Estimated by a model fitted to DFT

{"compound": "HfO2", "space_group": "Pca21", "system": "H_i defect adjacent to S at a site normally held by O", "method": "estimated HSE06", "remark": "shallow levels aren't counted", "CBM-referenced depth of ε(+5/+3) [eV]": 4.83}
{"compound": "diamond cubic Si", "system": "zinc atom occupying a silicon site next to a sodium interstitial", "method": "ML-HSE06", "neutral binding energy [eV]": 1.58}
{"compound": "Hf0.5Zr0.5O2 in hafnia's polar orthorhombic form, with Hf and Zr in alternate (001) planes", "system": "As_Zr-Co_i pair", "method": "ML-estimated HSE06", "binding energy (positive if they attract) (As_Zr(+1) + Co_i(+1) → As_Zr–Co_i(+2)) [eV]": 0.46}
{"compound": "wurtzite ZnO", "space_group": "P63mc", "system": "complex of a vacant O site and a single Fe interstitial at nearest-neighbour separation", "method": "ML-estimated HSE06", "remark": "shallow levels aren't counted", "E_C − ε(+2/+1) [eV]": 0.99}
{"compound": "θ-Al2O3", "system": "As at an Al site paired with a F_i interstitial", "method": "estimated HSE06", "binding energy of the complex formed via As_Al(-2) + F_i(-1) → As_Al–F_i(-3) [eV]": -0.52}
{"compound": "LaAlO3", "space_group": "R-3c", "system": "interstitial gold diffusion, rhombohedral, charge -1", "method": "surrogate r2SCAN", "energy barrier for diffusion (excluding formation) [eV]": 1.07}
{"compound": "wurtzite GaN", "system": "C on Ga's site next to interstitial Cr", "method": "estimated HSE06", "binding energy of the 0 complex [eV]": 2.43}
{"compound": "ZrN", "space_group": "Fm-3m", "system": "Sn on N moving with a neighbouring V_N, rock-salt", "method": "estimated r2SCAN", "energy barrier for diffusion (excluding formation) [eV]": 4.7}
{"compound": "SiC", "system": "Sn on the C site paired with a C vacancy [-1], 3C", "method": "ML-estimated HSE06", "hopping barrier for long-range diffusion [eV]": 5.87}
{"compound": "bulk hexagonal BN", "system": "N on the B site beside substitutional F on the N sublattice", "method": "ML-HSE06", "energy gain upon F_N(0) + N_B(0) → F_N–N_B(0) [eV]": 3.41}
{"compound": "wurtzite AlN", "system": "Nb_Al substitution next to Se at a N site", "method": "surrogate HSE06", "Fermi-level-dependent binding energy at the conduction band's bottom [eV]": 1.85}
{"compound": "monoclinic Ga2O3", "system": "Ba on Ga's site next to Cl on O's site", "method": "surrogate HSE06", "remark": "shallow levels aren't counted", "position of the +1/0 level above the VBM [eV]": 0.96}
{"compound": "Ge", "space_group": "Fd-3m", "system": "Si hopping via vacancies, diamond-cubic, on Ge's site, paired with a vacancy of Ge, charge -2", "method": "ML-predicted HSE06", "diffusion barrier [eV]": 1.26}
{"compound": "CaF2", "space_group": "Fm-3m", "system": "Zn on Ca's site next to interstitial N", "method": "ML-estimated HSE06", "remark": "shallow levels aren't counted", "energy of the +1/0 transition above the valence band top [eV]": 3.76}